Estimates for ideal, clean interfaces

TaN(101̄0) [P6̄m2]/Cu₂O(110) [Pn3̄m]
functional: ML-estimated r2SCAN+rVV10
remark: this method failed a lab check: work of separation
work of separation per unit area: 1.29 J/m^2